Estimates, from a fitted model

For each compound: ML-estimated fundamental band gap [electronvolts]; ML-estimated volume per atom [Å³]; ML-estimated coefficient of thermal conductivity [W/(m K)]; ML-estimated heat of formation [eV atom⁻¹]
W0.73Cr0.27O3 = 2.3, 14.08, 3.89, -2.02
Na2ZrTeO6 = 3.6, 11.91, 3.73, -2.32
OsSb1.98Sn0.02 = 0.27, 21.2, 7.6, -0.07
Mn0.48Zn0.52GeN2 = 2.6, 11.89, 13.2, -0.40
Sn0.05Ge0.95O = 2.4, 15.82, 2.73, -1.37
V2SiTe4 = 0.26, 25.2, 1.71, -0.44
AlP2Br9 = 3.3, 33.8, 0.74, -0.73
BaSiHgSe4 = 2.7, 28.9, 0.53, -1.06
Ag0.6Na1.4MgO2 = 3.2, 12.75, 3.07, -1.91
La8As2S15 = 2.4, 24.3, 1.00, -2.02
Ba2As0.2Sb1.8S5 = 1.9, 27.8, 0.68, -1.27
Sn0.1Ge0.9Se = 1.1, 23.9, 0.91, -0.29
Cd0.96Zn0.04S = 2.5, 24.8, 8.5, -0.79
Ca0.9Sr2.1NiIrO6 = 0.61, 12.96, 2.41, -2.26
Cu2SnHgSe3O = 0.75, 21.7, 0.94, -0.45
Cs3CeI1.8Cl4.2 = 3.2, 42.0, 0.55, -2.27
Li0.57Au0.03Sn2As2 [R-3m] = 0.69, 24.6, 9.5, -0.24
CaMo0.4W0.6O4 = 4.4, 12.98, 3.04, -2.74
Mg2Pd3I6Cl16 = 1.5, 29.0, 1.00, -0.77
Yb2SI2O11 = 3.8, 14.32, 1.88, -1.91
LiHf2As3O12 [R-3c, rhombohedral] = 5.4, 14.28, 4.01, -2.38
Ni0.8Co0.2F2 = 5.3, 11.11, 5.1, -2.29
Eu2P3S2Br3 = 1.8, 26.5, 1.28, -1.38
Si0.18Ge0.82C = 2.7, 11.78, 126, 0.10
In6Te10Rh = 0.73, 33.1, 0.84, -0.38
CsRbSnP2Se6 = 2.1, 31.2, 0.51, -0.67
CaAg2GeSe4 = 1.4, 24.6, 0.485, -0.72
HfTeO4 = 4.0, 13.96, 2.14, -2.47
SiGeO3 = 4.4, 14.06, 8.5, -2.38
Mn1.84Co1.16TeS6 = 1.1, 19.25, 1.94, -0.56
InCo0.7Cr0.3TeO6 = 2.2, 11.60, 3.73, -1.50
Fe3Sn2Br14 = 2.1, 30.1, 0.85, -0.79